Estimates for ideal, clean interfaces

surrogate r²SCAN+rVV10 predicts that LaCuO2 (01-12) (R-3m)/RbTmS2 (10-14) (R-3m) has a work of separation of 0.9 J/m².
surrogate r²SCAN+rVV10 predicts that P63/mmc Nb2AlC(0001) on P-3m1 MgCl2(0001) (remark: this method failed a lab check: work of separation) has a work of separation of 0.3 J/m².